At the ML-r²SCAN level, Ca15SrBa4 (P4/mmm, tetragonal) shows a stiffness matrix element C12 of 9 GPa.
According to ML-r²SCAN, IrLi3F6 (P2_1/c, monoclinic) has a stiffness matrix element C12 of 45 GPa.
At the ML-r2SCAN+rVV10 level, CsBa3Sn2BiTe8Pb7 (Pmc2_1, orthorhombic) shows a stiffness matrix element C12 of 20 GPa.
At the ML-r²SCAN level, Zn2CuPd6 (P4_2/mnm, tetragonal) shows a stiffness matrix element C12 of 155 GPa.